Machine-learned estimates follow: all values approximate what the named method would give, and none is a calculation or measurement. Some random noise has been added.

The table lists the ML-estimated r2SCAN bulk-to-interface transfer energy (dopant energy at the best interface site minus that in the semiconductor) for the Cl_i defect at the Ge(110) face beneath a layer of Sb (remark: an idealized interface) as -3.44 eV.
Within ML-estimated r2SCAN, the segregation energy (dopant energy at the best interface site minus that inside the semiconductor) for substitutional Se sitting between the Pt2Ge (Fe2P type) film and the Si(001) surface (remark: an idealized interface) comes to -2.4 eV.
For Pt at an interstitial site where amorphous Ta0.6Si0.4O2.3 meets Si(001) (remark: an idealized interface; a learned potential made the glass), we find the ML-estimated r2SCAN segregation energy (negative when the best interface site is more stable than a site inside the semiconductor) to be about -0.7 eV.
When substitutional Ga on the Si site placed at the Hf-on-Si(001) interface (remark: an idealized interface) is treated with ML-estimated r2SCAN, the interface segregation energy (referenced to the dopant inside the semiconductor, negative if the best interface site attracts it) is -0.6 eV.
Property: segregation energy; system: one Mo atom in an interstitial position at the interface between YPt2 and Si(001) (remark: an idealized interface); ML-estimated r2SCAN value: -1.77 eV.
